an ML model of a learned potential predicts that non-crystalline aluminum tellurium lanthanum oxide (Te/(Al+Te+La) = 0.26, La/(Al+Te+La) = 0.18) has a density of 4.29 g/cm^3.

an ML model of a learned potential predicts that amorphous Al60Mg36Sc4 oxide has a density of 2.92 g/cm^3.

an ML model of a learned potential gives amorphous Si83Sc17 oxynitride with 13% N a density of 2.53 g/cm^3.

an ML model of a learned potential predicts that amorphous As72Ti28 oxynitride with 20% N has a density of 4.08 g/cm^3.